Estimated by a model fitted to DFT

Task: estimate the ML-r2SCAN result for Co-site S with an adjacent Co vacancy in Co in P63/mmc (hcp).
Answer: migration enthalpy 0.79 eV

Q: What does ML-r2SCAN give for mobile interstitial Sn with charge 0 in In0.5Ga0.5As, with In and Ga in alternate (001) planes (the real alloy is mostly random)?
A: The hopping barrier for long-range diffusion is 0.64 eV.